Machine-learning estimates, not calculations

With ML-HSE06, we obtain for a complex of a Na_Si substitution and a V_Si vacancy in orthorhombic Si2N2O (remark: shallow levels aren't counted) a thermodynamic -1/-2 level above the valence band of 3.02 eV.

Calculations on Al on Hf's site next to Na on Hf's site in HfZrO4 (Pc) (an ordered alloy) with estimated HSE06 yield a pair binding energy at total charge -1 of 1.3 eV.

With ML-HSE06, we obtain for Ag on Ga's site next to F on O's site in InGaZnO4 (P2/m) (an ordered alloy) a reaction energy gain for Ag_Ga(-2) + F_O(+1) → Ag_Ga–F_O(-1) of 1.3 eV.

Calculations on substitutional Ga on the C sublattice paired with N at a C site in β-SiC with ML-HSE06 yield a pair binding energy for a Fermi level at the valence band's top of -0.18 eV.

Calculations on the Ca_Hf-N_i complex in monoclinic HfO2 with ML-estimated HSE06 (remark: shallow levels aren't counted) yield a ε(+3/+1) − E_V of 0.55 eV.

Calculations on Si at a site normally held by Ga in the first coordination shell of a single Ga vacancy in wurtzite GaN with ML-estimated HSE06 yield a fixed-charge binding energy for Si_Ga(+1) + v_Ga(-3) → Si_Ga–v_Ga(-2) of 1.57 eV.

With ML-estimated HSE06, we obtain for interstitial Na adjacent to one P atom in place of a host Ge atom in diamond-cubic Ge (Fd-3m) an energy gain upon P_Ge(+1) + Na_i(+1) → P_Ge–Na_i(+2) of -0.36 eV.

With estimated HSE06, we obtain for a complex of Te in place of one N atom and Zn on the Si site in beta-Si3N4 a fixed-charge binding energy (q = +2) of 3.39 eV.